Properties predicted by machine learning for known or invented materials.

crystal; symmetry; method; band strength A of the most intense IR absorption [km/mol]
rubidium hexafluorotitanate; P2_1, #4; ML-r2SCAN+rVV10 and r2SCAN; 732
K3AuSi4; P2/m, #10; ML-r2SCAN+rVV10 and r2SCAN; 127